A fitted model's guesses for real and hypothetical materials.

hexagonal Pd4Ir2Au in P6/mmm, no. 191 was studied in ML-r²SCAN, where its plasma frequency equals 5.29 eV.
Within ML-r²SCAN, orthorhombic Rh2Cd2B in Cmcm, no. 63 is found to have a plasma frequency of 4.21 eV.
Th5Sc3 in Immm was studied in ML-r²SCAN, where its plasma frequency equals 3.54 eV.
tetragonal Bi2ZnFeO6 in P4mm, no. 99 was studied in ML-r²SCAN+U, where its plasma frequency equals 1.19 eV.
Ti2Ir3Ga in P63/mmc was studied in ML-r²SCAN, where its plasma frequency equals 3.14 eV.
Within ML-r²SCAN, monoclinic Sr4Ca4Cu9Ni3 in Pm, no. 6 is found to have a plasma frequency of 3.06 eV.
Within ML-r²SCAN, tetragonal Ag5CuIn4 in P4/mmm, no. 123 is found to have a plasma frequency of 7.69 eV.
Within ML-r²SCAN, hexagonal LaPdAu4 in P-6m2, no. 187 is found to have a plasma frequency of 4.63 eV.